Surrogate-model predictions

Formula & Space group & System & Method & Remark & Result \\
\hline
cuprous oxide & Pn-3m & sulfur–carbon complex (S_O–C_O) & surrogate hybrid DFT (HSE06) & - & binding energy (positive if they attract) (between neutral defects) 0.49 eV \\
diamond-cubic Ge & Fd-3m & As on Ge's site next to interstitial Na & estimated hybrid DFT (HSE06) & shallow levels aren't counted & transition level above valence band (+2/0) 0.54 eV \\
zinc-blende boron arsenide & F-43m & migration of the bromine interstitial, charge state -1 & ML-predicted DFT (r2SCAN) & - & migration barrier 1.48 eV \\
diamond cubic silicon & Fd-3m & palladium–indium complex (Pd_Si–In_Si) & estimated hybrid DFT (HSE06) & - & binding energy (positive if they attract) (between neutral defects) 1.21 eV \\
rutile SnO2 & P42/mnm & B on Sn's site next to C on O's site & ML-estimated hybrid DFT (HSE06) & - & binding energy (positive if they attract) (Fermi level at mid-gap) 4.28 eV \\
alpha-alumina & - & sulfur–bromine complex (S_O–Br_O) & surrogate hybrid DFT (HSE06) & - & binding energy (positive if they attract) (Br_O(+1) + S_O(+1) → Br_O–S_O(+2)) 0.23 eV \\
zinc-blende gallium antimonide & F-43m & gallium-vacancy-assisted migration of gallium-site hafnium, charge state +2 & surrogate DFT (r2SCAN) & - & migration barrier 1.78 eV \\
monoclinic zirconia & P21/c & scandium–barium complex (Sc_Zr–Ba_Zr) & estimated hybrid DFT (HSE06) & - & binding energy (positive if they attract) (Ba_Zr(-2) + Sc_Zr(-1) → Ba_Zr–Sc_Zr(-3)) -0.16 eV \\
boron nitride & F-43m & germanium–carbon complex (Ge_B–C_B) & surrogate hybrid DFT (HSE06) & - & binding energy (positive if they attract) (C_B(-1) + Ge_B(+1) → C_B–Ge_B(0)) 1.54 eV \\
zinc-blende ZnTe & F-43m & migration of the cobalt interstitial, charge state 0 & ML-predicted DFT (r2SCAN) & - & migration barrier 0.31 eV \\
bixbyite indium oxide & - & yttrium–sulfur complex (Y_In–S_O) & ML-predicted hybrid DFT (HSE06) & shallow levels aren't counted & transition level above valence band (+6/+4) 0.67 eV \\
zinc-blende InP & F-43m & Hf on In's site next to interstitial C & estimated hybrid DFT (HSE06) & - & binding energy (positive if they attract) (Fermi level at the valence band's top) -0.39 eV \\
β-gallium oxide & - & manganese–indium complex (Mn_i–In_Ga) & estimated hybrid DFT (HSE06) & shallow levels aren't counted & transition level above valence band (+3/+2) 1.3 eV \\
HfZrO4 & Pc & Ge on Hf's site next to Sr on Hf's site, an ordered alloy & surrogate hybrid DFT (HSE06) & - & binding energy (positive if they attract) (Fermi level at the conduction band's bottom) -0.32 eV \\
wurtzite zinc oxide & P63mc & lithium–hydrogen complex (Li_i–H_i) & ML-estimated hybrid DFT (HSE06) & - & binding energy (positive if they attract) (Fermi level at the valence band's top) -0.34 eV \\
wurtzite BeO & P63mc & interstitial Ni next to interstitial vanadium (V, which isn't a vacancy) & ML-predicted hybrid DFT (HSE06) & shallow levels aren't counted & transition level above valence band (0/-1) 7.54 eV \\
4H-SiC & P63mc & Cl on C's site next to Cl on C's site & surrogate hybrid DFT (HSE06) & shallow levels aren't counted & transition level below conduction band (+4/+3) 1.78 eV \\
HfO2 & Pca21 & W on Hf's site next to interstitial H & ML-hybrid DFT (HSE06) & - & binding energy (positive if they attract) (W_Hf(0) + H_i(+1) → W_Hf–H_i(+1)) 0.14 eV \\
ceria (CeO2) & Fm-3m & defect pair of an indium dopant on a cerium site and a germanium dopant on a cerium site & ML-estimated hybrid DFT (HSE06) & shallow levels aren't counted & transition level above valence band (+2/+1) 0.53 eV \\
wurtzite GaN & P63mc & As on N's site next to F on N's site & estimated hybrid DFT (HSE06) & - & binding energy (positive if they attract) (As_N(0) + F_N(0) → As_N–F_N(0)) 0.84 eV \\
2H-molybdenum disulfide & - & chromium–tungsten complex (Cr_i–W_Mo) & ML-hybrid DFT (HSE06) & - & binding energy (positive if they attract) (between neutral defects) 0.06 eV \\
α-quartz silica & - & nitrogen–aluminum complex (N_O–Al_Si) & surrogate hybrid DFT (HSE06) & shallow levels aren't counted & transition level above valence band (-1/-2) 5.37 eV \\
zinc-blende gallium phosphide & F-43m & copper–zirconium complex (Cu_i–Zr_Ga) & surrogate hybrid DFT (HSE06) & shallow levels aren't counted & transition level above valence band (+1/0) 1.4 eV \\
YF3 & Pnma & Hf migration by the interstitial mechanism, orthorhombic, charge +2 & ML-DFT (r2SCAN) & - & migration barrier 1.59 eV \\
MgO & Fm-3m & vacancy of Mg next to interstitial Cu & ML-predicted hybrid DFT (HSE06) & - & binding energy (positive if they attract) (between neutral defects) 10.16 eV \\
zircon (ZrSiO4) & - & yttrium–rhenium complex (Y_Zr–Re_Si) & surrogate hybrid DFT (HSE06) & shallow levels aren't counted & transition level above valence band (+1/0) 3.23 eV \\
cubic cadmium telluride & - & titanium–chlorine complex (Ti_Cd–Cl_Te) & estimated hybrid DFT (HSE06) & shallow levels aren't counted & transition level above valence band (+3/+1) 0.31 eV \\
IGZO & P2/m & silicon–iron complex (Si_Ga–Fe_In), ordered arrangement of the alloy atoms & ML-estimated hybrid DFT (HSE06) & shallow levels aren't counted & transition level below conduction band (+2/+1) 2.91 eV \\
cubic diamond (carbon) & - & nitrogen–magnesium complex (N_i–Mg_C) & ML-estimated hybrid DFT (HSE06) & - & binding energy (positive if they attract) (Fermi level at the conduction band's bottom) -0.61 eV \\
rutile GeO2 & P42/mnm & As on Ge's site next to interstitial Cr & estimated hybrid DFT (HSE06) & shallow levels aren't counted & transition level above valence band (0/-1) 3.57 eV \\
zinc-blende AlAs & F-43m & Cl on As's site next to a vacancy of As & ML-estimated hybrid DFT (HSE06) & shallow levels aren't counted & transition level above valence band (0/-1) 1.76 eV \\
zinc-blende gallium arsenide & F-43m & indium–arsenic complex (In_Ga–As_Ga) & surrogate hybrid DFT (HSE06) & - & binding energy (positive if they attract) (As_Ga(+1) + In_Ga(0) → As_Ga–In_Ga(+1)) 0.03 eV \\